Rough figures, taken from calculations and perturbed at random.

Here the max. ETS over solute jumps for vacancy-assisted diffusion of substitutional Hf on In sites in bixbyite indium oxide (Ia3̄, cubic, q=-2) is given by approximate DFT-HSE06 as 3.2 eV.
With approximate r2SCAN (Ansatz, on VASP's structure, k points: 4), the segregation energy relative to the bulk for Se for Ge in plane 3 (site 3, with 3 Ge and 1 Si as neighbours) at a contact of amorphous Ti0.62(Si,Ge)0.38 on Si0.5Ge0.5, sample 4 is -1.21 eV.
The entry for Al on In's site next to Mg on In's site in bixbyite In2O3 (Ia-3) (remark: the host may rearrange around Al_In–Mg_In(+1)) records the approximate PBE0 charge-state transition level (+1/0) referenced to the VBM as 0.97 eV.
For reference, the approximate r2SCAN+rVV10 with HSE06 band edges valence-band edge of the film above that of the substrate for Bi₂MoO₆ (100) [Pca2₁] with a BaTiO₃ (110) [P4mm] overlayer is about 0.20 eV.
The approximate r2SCAN+rVV10 value of the Wad (unrelaxed) for monolayer MoSi2N4 on Au(100) is 0.61 J m⁻².
When GaAs0.25Sb0.75/ZnTe on ZnTe(110) is treated with approximate HSE06 + SOC, the valence-band edge of the first layer above that of the second layer is 0.61 eV.
With the approximate DFT-HSE06 functional, the charge-state transition level (0/-1) under the CBM for a Si–vacancy defect pair (Si_{Hf}–Va_{O}) in polar orthorhombic hafnium oxide (Pca2₁, orthorhombic) works out to about 1.25 eV.
Applied to the Ge (110)/ZrNi₂Ga interface (remark: this method failed its lab check), approximate r2SCAN with HSE06 band edges gives the electron barrier height as 0.30 eV.
According to approximate DFT-r2SCAN, the migration barrier for 3D percolation for vanadium interstitial migration in garnet YAG (Ia3̄d, cubic, q=+4, unpaired electrons: 1) (remark: In r2SCAN a form with the displaced host atom further from the guest, or the host further rearranged, lies up to 0.2 eV below the lowest compact form) equals 1.5 eV.
With exchange and correlation described by approximate DFT-r2SCAN, the upper bound on the 3D migration barrier for vacancy-assisted diffusion of substitutional vanadium on Ti sites in C54 titanium disilicide (Fddd, orthorhombic) is about 4.75 eV.
Note that the approximate DFT-HSE06 metastable charge-state transition level (+4/+3) referenced to the VBM for a N–H defect pair (N_{O}–Hᵢ) in m-zirconia is about 1.76 eV.
If you need the conduction-band edge of the second layer above that of the first layer for the AlAs/GaAs interface on GaAs(110), approximate HSE06 + SOC gives about -0.2 eV.
Going by approximate DFT-HSE06, the segregation energy from bulk Si₀.₅Ge₀.₅ for C_Ge or C_Si at the Si₀.₅Ge₀.₅/Ge(001) heterointerface (1.55×10¹⁴ atoms/cm²) (remark: the alloy is an ordered stand-in) should be 0.0 eV.
